Ru(0001)–MgO(001) (rock salt structure) interface by ML-r2SCAN+rVV10 with HSE06 band edges -> φ$_{Bn}$ 3.77 eV
rhombohedral Cu1 Mo14 O77 V13 (space group R3), (10$\bar{1}$4) surface plane, from the bulk band edges by ML-r²SCAN -> ionization energy 8.09 eV
C9H10BrIO (space group P-1) by ML-r2SCAN+rVV10 -> conduction-band effective mass 4.6 m_0
tetragonal Ca3 Ga2 Pd4 (space group P$\bar{4}$) by ML-GGA-PBEsol -> bulk modulus 77 GPa
GaAs$_{0.5625}$Sb$_{0.4375}$/In$_{0.875}$Al$_{0.125}$As$_{0.8125}$P$_{0.1875}$ grown on InP(001) by ML-HSE06 + SOC (remark: this method failed a lab check) -> ΔE$_{c}$ (In$_{0.875}$Al$_{0.125}$As$_{0.8125}$P$_{0.1875}$ relative to GaAs$_{0.5625}$Sb$_{0.4375}$) -0.32 eV
Zn$_{0.75}$Mg$_{0.25}$S$_{0.3125}$Te$_{0.6875}$/Cd$_{0.625}$Mg$_{0.375}$S grown on InP(001) by ML-HSE06 + SOC (remark: this method failed a lab check) -> ΔE$_{c}$ (Cd$_{0.625}$Mg$_{0.375}$S relative to Zn$_{0.75}$Mg$_{0.25}$S$_{0.3125}$Te$_{0.6875}$) -0.60 eV
orthorhombic Al6 Li1 Mo1 Pt2 (space group Cmmm), (110) surface plane by ML-r²SCAN -> work function φ 3.64 eV
NbTeF2 (space group P2/m) by ML-r2SCAN+rVV10 -> ΔE$_{f}$ -2.22 eV atom⁻¹
Zn(0001)–BaO(001) (rock salt structure) interface by ML-r2SCAN+rVV10 (remark: this method failed a lab check) -> work of separation (WoS) 0.82 J/m2
orthorhombic Fe1 Mg7 O16 Si4 (space group Immm) by ML-r2SCAN+U and HSE06 -> electronic part of the relative permittivity (ε$_{el}$) 2.84
Ti3Ga on SiGe(110) by ML-r²SCAN -> specific interface energy γ$_{i}$ 0.11 J/m2
tetragonal Be1 Pt4 S5 (space group P4$_{2}$/m) by ML-HSE -> electronic part of the relative permittivity (ε$_{el}$) 9.6
NaSnO2Br (space group Cmcm), (130) surface by ML-r2SCAN+rVV10 -> ionization energy 6.44 eV
triclinic Al4 Ba2 Cs1 S8 Te6 (space group P$\bar{1}$) by ML-r2SCAN+rVV10 -> m$_{h}$* 2.05 m_0
hexagonal Al3 Ni1 Pt2 (space group P6$_{3}$/mmc), (10$\bar{1}$0) surface plane by ML-r²SCAN -> specific surface energy 1.56 J/m2
orthorhombic Mg3 Sr3 Zn8 (space group Immm), (013) surface plane by ML-r²SCAN -> work function φ 3.17 eV
tetragonal nickel (space group I4$_{1}$/amd), Bi in dilute solid solution by ML-r²SCAN -> dissolution energy from the elemental solute 1.90 eV
amorphous Si68Hg32 oxynitride with 35% N by an ML model of a learned potential -> volumetric mass density 3.55 g/cm³
crystalline In$_{3}$AlN$_{4}$ deposited on a-HfO$_{2}$ by ML-r²SCAN (remark: a learned potential made the glass; this method failed a lab check) -> effective work function (EWF) 4.17 eV
amorphous Ga27S24Te49 by ML-r2SCAN with HSE06's shift (remark: a learned potential made the glass; this method failed a lab check) -> estimated E$_{g}$ (Tauc) 0.80 eV
triclinic Ge1 Rb2 Se3 (space group P$\bar{1}$), (101) surface plane, from the bulk band edges by ML-r2SCAN+rVV10 -> ionization energy 4.71 eV
monoclinic Ag2 In2 S1 Se3 (space group C2), point defect F$_{\mathrm{S}}$ by ML-r2SCAN+rVV10 with HSE06 band edges (remark: further charges may be stable) -> trap level E$_{t}$ − E$_{v}$ (0/1-) 1.11 eV
monoclinic Ga1 La6 Mo2 N7 (space group P2$_{1}$/m) by ML-r²SCAN -> free-carrier plasma frequency 1.88 eV
CsLiCrO4 (space group P21/c) by ML-r2SCAN+rVV10 -> bulk modulus 28.4 GPa
hexagonal Nd2 Si3 Sr1 (space group P6/mmm) by ML-r²SCAN -> room-temperature resistivity 56 micro-ohm cm
tetragonal Ba3 O6 Y2 (space group I4/mmm), point defect Mg$_{\mathrm{Y}}$ by an ML model of the study of a defect (r2SCAN, against HSE06's band edges, with one trapped carrier's self-interaction removed) (remark: further charges may be stable) -> E$_{f}$(defect) at E$_{F}$ = (E$_{V}$ + E$_{C}$)/2 for the most favorable chemical potentials -0.18 eV
rhombohedral O6 P2 Pa1 Rb1 (space group R$\bar{3}$) by ML-HSE -> estimated E$_{gap}$ 3.09 eV
TiO$_{2}$(100) [P4$_{2}$/mnm] covered by cubic NbN(100) by ML-r2SCAN+rVV10 (remark: this method failed a lab check) -> work of interfacial separation 1.52 J/m2
a-As$_{7}$Si$_{78}$Te$_{15}$ by ML-r2SCAN with HSE06's shift (remark: a learned potential made the glass; this method failed a lab check) -> estimated E$_{g}$ (Tauc) 1.07 eV
monoclinic Ge2 O2 Pt1 Rb6 S6 (space group C2) by ML-r²SCAN -> estimated E$_{gap}$ 2.41 eV
orthorhombic Cl11 K1 Rb2 Ti1 U1 V1 (space group Pmm2) by ML-r2SCAN+U+rVV10 -> ΔE$_{f}$ -2.08 eV atom⁻¹
Gd3AlC (space group Pm-3m) by ML-r²SCAN -> free-carrier plasma frequency 1.17 eV